Output of a DFT surrogate for materials that may not exist (not first-principles results).

Crystal  Space group  Case  Theory  Energy to exchange two nearby atoms [eV]
CaPd intermetallic  Cmcm  one calcium and one palladium atom with their lattice sites swapped, charge: 0  ML-DFT-r2SCAN  3.02
strontium hafnium nitride (SrHfN2)  P4/nmm  one strontium and one hafnium atom with their lattice sites swapped, charge: 0  ML-DFT-r2SCAN  2.92
MgZn2Cr3O8  R-3m  Cr and Zn on each other's sites, charge: 0  ML-r2SCAN+U  1.03
niobium aluminum oxide (Nb3Al2O)  P4132  one aluminum and one niobium atom with their lattice sites swapped, charge: 0  ML-DFT-r2SCAN  2.00
niobium tungsten telluride (Nb5WTe4)  Cmmm  one tellurium and one niobium atom with their lattice sites swapped, charge: 0  ML-DFT-r2SCAN  3.62
IrTe2  P63/mmc  Te and Ir on each other's sites, charge: 0  ML-r2SCAN+rVV10  3.14
LaNi2Sn intermetallic  Fm-3m  one nickel and one lanthanum atom with their lattice sites swapped, charge: 0  ML-DFT-r2SCAN  1.97
Au3Sb  Pmmn  Au and Sb on each other's sites, charge: 0  ML-DFT-r2SCAN  0.49
Ca4Pt3Au intermetallic  Pmm2  one gold and one calcium atom with their lattice sites swapped, charge: 0  ML-DFT-r2SCAN  2.26
C15 W2Zr  -  one tungsten and one zirconium atom with their lattice sites swapped, charge: 0  ML-DFT-r2SCAN  3.18
calcium indium germanide (Ca2InGe3)  Fmmm  one indium and one germanium atom with their lattice sites swapped, charge: 0  ML-DFT-r2SCAN  0.23
ErYbCN2O2  P3m1  one nitrogen and one carbon atom with their lattice sites swapped, charge: 0  ML-DFT-r2SCAN  2.86
ThSi  P-6m2  Th and Si on each other's sites, charge: 0  ML-DFT-r2SCAN  4.20
okayamalite (Ca2SiB2O7)  -  one calcium and one silicon atom with their lattice sites swapped, charge: 0  ML-r2SCAN+rVV10  5.74
Sc2BiSb  P63/mmc  Sc and Bi on each other's sites, charge: 0  ML-r2SCAN+rVV10  5.27
SrOs2Ge2  I4/mmm  Ge and Os on each other's sites, charge: 0  ML-DFT-r2SCAN  2.71
niobium silicide (Nb3Si)  Pm-3n  one silicon and one niobium atom with their lattice sites swapped, charge: 0  ML-DFT-r2SCAN  0.77
CaMg3 intermetallic  Fm-3m  one calcium and one magnesium atom with their lattice sites swapped, charge: 0  ML-DFT-r2SCAN  0.58
Ca3Ga3AsCr2O14  P321  one gallium and one chromium atom with their lattice sites swapped, charge: 0  ML-DFT-r2SCAN  0.66
titanium niobium chloride (TiNbCl6)  Fm-3m  one titanium and one niobium atom with their lattice sites swapped, charge: 0  ML-r2SCAN+U  0.65
BaAu2Ga  Pnma  Ba and Au on each other's sites, charge: 0  ML-DFT-r2SCAN  2.55
W4Al11 intermetallic  P-1  one aluminum and one tungsten atom with their lattice sites swapped, charge: 0  ML-DFT-r2SCAN  1.81
Sn2S3O12  P-1  one tin and one sulfur atom with their lattice sites swapped, charge: 0  ML-DFT-r2SCAN  3.04
ZnY8Te4Se3  Pmn21  one zinc and one tellurium atom with their lattice sites swapped, charge: 0  ML-r2SCAN+rVV10  1.44
MgAl4Cu intermetallic  F-43m  one copper and one magnesium atom with their lattice sites swapped, charge: 0  ML-DFT-r2SCAN  0.53
Ga5Ir2 intermetallic  C2/c  one iridium and one gallium atom with their lattice sites swapped, charge: 0  ML-DFT-r2SCAN  1.96
mercury beryllium selenide (HgBeSe2)  I-42d  one selenium and one beryllium atom with their lattice sites swapped, charge: 0  ML-r2SCAN+rVV10  4.17
SrBiO4B  Pnma  one strontium and one bismuth atom with their lattice sites swapped, charge: 0  ML-DFT-r2SCAN  1.01
Zn2Cu2Ni9Ir7  P1  Ir and Ni on each other's sites, charge: 0  ML-DFT-r2SCAN  -0.26
Mg3HfNi2  Fd-3m  Mg and Hf on each other's sites, charge: 0  ML-DFT-r2SCAN  1.16
NaZnBi6  Amm2  Bi and Zn on each other's sites, charge: 0  ML-r2SCAN+rVV10  0.59
yttrium iridium silicide (Y2Ir3Si)  R-3m  one silicon and one iridium atom with their lattice sites swapped, charge: 0  ML-DFT-r2SCAN  1.58